At the ML-HSE06 level, Sb₁₀Se₅SnTi₄ (Cmmm, No. 65) shows an estimated band-gap energy of 0.00 eV.

According to ML-HSE06, CoMg₂O₆Sb (P2₁/c, No. 14) has an estimated band-gap energy of 3.34 eV.

At the ML-evGW0 level, As₄In₃K₉Sb₂ (P1, No. 1) shows an estimated band-gap energy of 1.74 eV.

At the ML-HSE06 level, Ce₄O₁₃Sr₄ (Pm, No. 6) shows an estimated band-gap energy of 3.89 eV.

According to ML-HSE06, As₂STe₂ (R3̄m, No. 166) has an estimated band-gap energy of 0.94 eV.

According to ML-HSE06, CuF₈Ni₃ (P3m1, No. 156) has an estimated band-gap energy of 3.41 eV.

At the ML-HSE06 level, NaHg2GaF8 (P2/m) shows an estimated band-gap energy of 3.92 eV.

At the ML-HSE06 level, O₁₀SbScSi₂Sr₂ (P1̄, No. 2) shows an estimated band-gap energy of 5.64 eV.

According to ML-HSE06, K₆Se₆Sn₁₀Sr₅Te₁₂ (C2/m, No. 12) has an estimated band-gap energy of 1.06 eV.

According to ML-HSE06, PtSe₄Sn (P2/m, No. 10) has an estimated band-gap energy of 0.82 eV.

According to ML-DD-r²SCANH with spin-orbit coupling, Ba₃Hf₃O₁₂Sc₂ (P6̄2m, No. 189) has an estimated band-gap energy of 5.84 eV.

According to ML-HSE06, CaCoO₁₆Sr₁₄ (F4̄3m, No. 216) has an estimated band-gap energy of 4.14 eV.

At the ML-HSE06 level, O₈Pt₃Sr₂ (C2/m, No. 12) shows an estimated band-gap energy of 2.78 eV.

At the ML-HSE06 level, LiNaSe₄Ta₂ (P3̄m1, No. 164) shows an estimated band-gap energy of 1.04 eV.

According to ML-HSE06, Sr2InSbTe2 (Cmc21) has an estimated band-gap energy of 1.37 eV.

At the ML-HSE06 level, Ca₂CoCu₂GaGeIn₂ (C2/m, No. 12) shows an estimated band-gap energy of 0.00 eV.

At the ML-HSE06 level, H₈MgSr₃ (P6₃mc, No. 186) shows an estimated band-gap energy of 3.98 eV.

According to ML-HSE06, PbLaBi3Si3O13 (P21) has an estimated band-gap energy of 4.50 eV.

According to ML-HSE06, Cu₂MgSe₂Te (Imm2, No. 44) has an estimated band-gap energy of 0.00 eV.

At the ML-HSE06 level, F₁₄NiP₂VZn (Cmcm, No. 63) shows an estimated band-gap energy of 3.65 eV.

According to ML-DD-r²SCANH with spin-orbit coupling, Br₂Cl₃Hg (P1, No. 1) has an estimated band-gap energy of 3.61 eV.

At the ML-HSE06 level, OsI7O24 (P1) shows an estimated band-gap energy of 2.07 eV.

At the ML-evGW0 level, KAg3O2 (Ibam) shows an estimated band-gap energy of 2.30 eV.

According to ML-HSE06, C₆H₅N₃O₃ (Fdd2, No. 43) has an estimated band-gap energy of 3.59 eV.

At the ML-HSE06 level, Y3Mn3In7Te15 (P-1) shows an estimated band-gap energy of 0.09 eV.

According to ML-HSE06, O₃₂Si₁₅Sn₈Ti (P1, No. 1) has an estimated band-gap energy of 1.84 eV.

According to ML-HSE06+D3, Ir₇S₁₆Ti (P6̄m2, No. 187) has an estimated band-gap energy of 0.00 eV.

According to ML-HSE06, Ag₃MnSc₃Se₈ (R3̄m, No. 166) has an estimated band-gap energy of 0.00 eV.

At the ML-HSE06 level, HgO₁₀P₂SrTl₂ (Im3̄, No. 204) shows an estimated band-gap energy of 2.28 eV.

At the ML-DD-RSH-CAM with spin-orbit coupling level, F₉InRh₂ (P3̄c1, No. 165) shows an estimated band-gap energy of 6.18 eV.

At the ML-HSE06 level, C₁₂H₂₂N₂O₃S (Pc, No. 7) shows an estimated band-gap energy of 5.89 eV.

According to ML-G0W0@HSE06 with spin-orbit coupling, C₈Nb₇O₄₂Sn₃Ti₂V (I4/m, No. 87) has an estimated band-gap energy of 2.95 eV.